## Sb(0001) on Pt2Si(101) (ThH2 structure)
ML-r2SCAN+rVV10 results
remark: this method failed a lab check
ideal work of separation: 1.2 J/m²

## film of Ni(111) on rock salt-structured HfC(110)
ML-r2SCAN+rVV10 results
remark: this method failed a lab check
ideal work of separation: 4.6 J/m²

## film of Ta(110) on α-MoB-structured WB(112)
ML-r2SCAN+rVV10 results
remark: this method failed a lab check
ideal work of separation: 5.1 J/m²

## Mo(110) on TaC(001) (rock salt structure)
ML-r2SCAN+rVV10 results
remark: this method failed a lab check
ideal work of separation: 3.9 J/m²

## film of V(110) on TaN-terminated ε-Fe2N-structured Ta2N(11−21)
ML-r2SCAN+rVV10 results
remark: this method failed a lab check
ideal work of separation: 4.7 J/m²

## film of Ir(111) on B-terminated CuAl2-structured Mo2B(001)
ML-r2SCAN+rVV10 results
remark: this method failed a lab check
ideal work of separation: 5.0 J/m²

## Sr(111) on Sc-ended ScB2(11−21) (aluminium diboride structure)
ML-r2SCAN+rVV10 results
remark: this method failed a lab check
ideal work of separation: 1.2 J/m²

## film of Cu(111) on rock salt-structured NaF(110)
ML-r2SCAN+rVV10 results
remark: this method failed a lab check
ideal work of separation: 0.5 J/m²